a-Sm0.7Zn0.3O1.35 on top of 1L-MoS2 by ML-r2SCAN with hybrid band edges (remark: a learned potential made the glass; this method failed a lab check; 4f levels left out) => electron barrier 2.78 eV